Q: What does ML-r2SCAN+D3 give for amorphous Ge31Si5Se64 (remark: a learned potential made the glass)?
A: The predicted Eg (without band tails) is 1.65 eV.